Machine-learning estimates (not simulated directly).

ML-r2SCAN meta-GGA run on amorphous Al2O3 with a crystalline HfZr metal gate (remark: a learned potential made the glass; this method failed a lab check) finished: effective metal work function = 3.63 eV
ML-r2SCAN meta-GGA run on amorphous HfO2 with a Pt3Os metal gate (remark: a learned potential made the glass; this method failed a lab check) finished: effective metal work function = 4.92 eV
ML-r2SCAN meta-GGA run on PtTi on amorphous Al2O3 with 2 O/nm² between them (remark: a learned potential made the glass; this method failed a lab check) finished: effective metal work function = 4.17 eV
ML-r2SCAN meta-GGA run on amorphous Al2O3 with a Ru3Al metal gate (remark: a learned potential made the glass; this method failed a lab check) finished: effective metal work function = 4.36 eV
ML-r2SCAN meta-GGA run on amorphous ZrO2 with a Fe3W metal gate (remark: a learned potential made the glass; this method failed a lab check) finished: effective metal work function = 4.24 eV
ML-r2SCAN meta-GGA run on amorphous ZrO2 with a crystalline PtC metal gate, with 7 O/nm² at the interface (remark: a learned potential made the glass; this method failed a lab check) finished: effective metal work function = 4.84 eV
ML-r2SCAN meta-GGA run on amorphous HfSiO4 with a Cd metal gate (remark: a learned potential made the glass; this method failed a lab check) finished: effective metal work function = 4.02 eV
ML-r2SCAN meta-GGA run on amorphous HfO2 with a crystalline IrW metal gate (remark: a learned potential made the glass; this method failed a lab check) finished: effective metal work function = 4.45 eV
ML-r2SCAN meta-GGA run on crystalline Hf3TiN4 on amorphous HfSiO4 with 4.5 O/nm² between them (remark: a learned potential made the glass; this method failed a lab check) finished: effective metal work function = 4.43 eV
ML-r2SCAN meta-GGA run on Hf3W on amorphous ZrO2 (remark: a learned potential made the glass; this method failed a lab check) finished: effective metal work function = 3.69 eV
ML-r2SCAN meta-GGA run on amorphous ZrO2 with a Ru3Ta metal gate (remark: a learned potential made the glass; this method failed a lab check) finished: effective metal work function = 4.28 eV
ML-r2SCAN meta-GGA run on amorphous ZrO2 with a crystalline MoOs metal gate (remark: a learned potential made the glass; this method failed a lab check) finished: effective metal work function = 4.21 eV